monoclinic As2Se5O16 (space group P2/c, no. 13) by ML-r²SCAN+U -> elastic stiffness C33 60 GPa
monoclinic palladium vanadium telluride (Pd2VTe3) (space group P21/m, no. 11) by ML-r²SCAN+rVV10 -> elastic stiffness C33 75 GPa
Hf2NbZn6 (space group P6/mmm) by ML-DFT (r2SCAN) -> elastic stiffness C33 202 GPa
hexagonal hafnium manganese antimonide (Hf6MnSb2) (space group P-62m, no. 189) by ML-DFT (r2SCAN) -> elastic stiffness C33 162 GPa
LiScGaH7 (space group Pna21) by ML-DFT (r2SCAN) -> elastic stiffness C33 71 GPa
hexagonal ITaTe2 (space group P-6m2, no. 187) by ML-DFT (r2SCAN) -> elastic stiffness C33 39 GPa
tetragonal Sc3Pt4Ag intermetallic (space group P4/mmm, no. 123) by ML-DFT (r2SCAN) -> elastic stiffness C33 212 GPa
trigonal strontium copper ruthenium oxide (Sr3Cu2RuO9) (space group P-3m1, no. 164) by ML-DFT (r2SCAN) -> elastic stiffness C33 249 GPa
Sc2Pd3Si (space group R-3m) by ML-DFT (r2SCAN) -> elastic stiffness C33 284 GPa
orthorhombic lithium thorium vanadium oxide (LiTh7V2O18) (space group Pnnm, no. 58) by ML-r²SCAN+U -> elastic stiffness C33 267 GPa
TaNbZn2 (space group P4/mmm) by ML-DFT (r2SCAN) -> elastic stiffness C33 220 GPa
SrCoIn4 (space group Cmcm) by ML-DFT (r2SCAN) -> elastic stiffness C33 81 GPa
orthorhombic LaYPtMo intermetallic (space group Amm2, no. 38) by ML-DFT (r2SCAN) -> elastic stiffness C33 127 GPa
monoclinic magnesium niobium nitride (Mg2NbN3) (space group C2/c, no. 15) by ML-DFT (r2SCAN) -> elastic stiffness C33 299 GPa
orthorhombic lanthanum cadmium oxide (La4CdO3) (space group Cmmm, no. 65) by ML-DFT (r2SCAN) -> elastic stiffness C33 132 GPa
TiNbSN (space group P-6m2) by ML-DFT (r2SCAN) -> elastic stiffness C33 409 GPa
tetragonal Sr2Ni4GeSi3 (space group P-4m2, no. 115) by ML-DFT (r2SCAN) -> elastic stiffness C33 137 GPa
trigonal MnCu2Zn6 intermetallic (space group P-3m1, no. 164) by ML-DFT (r2SCAN) -> elastic stiffness C33 193 GPa
tetragonal La2GdZn3Ga4 intermetallic (space group P-4m2, no. 115) by ML-DFT (r2SCAN) -> elastic stiffness C33 111 GPa
trigonal HfAsCrO6 (space group P-31c, no. 163) by ML-DFT (r2SCAN) -> elastic stiffness C33 297 GPa
monoclinic cesium thallium zinc chloride (CsTlZn2Cl6) (space group C2/c, no. 15) by ML-r²SCAN+rVV10 -> elastic stiffness C33 30 GPa
hexagonal scandium magnesium arsenide (ScMg3As3) (space group P63/mmc, no. 194) by ML-r²SCAN+rVV10 -> elastic stiffness C33 108 GPa
monoclinic ZrW2O8 (zirconium tungstate) (space group C2/c, no. 15) by ML-DFT (r2SCAN) -> elastic stiffness C33 189 GPa
rhombohedral Pt4PbGe6P6 (space group R-3, no. 148) by ML-DFT (r2SCAN) -> elastic stiffness C33 238 GPa
orthorhombic YSc2NiZn2In3 (space group Amm2, no. 38) by ML-DFT (r2SCAN) -> elastic stiffness C33 130 GPa
rhombohedral Zr2FeRu3 intermetallic (space group R-3m, no. 166) by ML-DFT (r2SCAN) -> elastic stiffness C33 322 GPa
Mg2V6Cu4O21 (space group C2/c) by ML-DFT (r2SCAN) -> elastic stiffness C33 162 GPa
orthorhombic Nb4Pt intermetallic (space group Fmmm, no. 69) by ML-DFT (r2SCAN) -> elastic stiffness C33 293 GPa
orthorhombic Li2GeOS2 (space group Cmc21, no. 36) by ML-DFT (r2SCAN) -> elastic stiffness C33 83 GPa
tetragonal La2AgZn3Ga4 intermetallic (space group P-4m2, no. 115) by ML-DFT (r2SCAN) -> elastic stiffness C33 121 GPa
orthorhombic rubidium potassium neptunium oxide (Rb2KNpO5) (space group Immm, no. 71) by ML-DFT (r2SCAN) -> elastic stiffness C33 97 GPa
rhombohedral Zr2Cr3Mn intermetallic (space group R-3m, no. 166) by ML-DFT (r2SCAN) -> elastic stiffness C33 184 GPa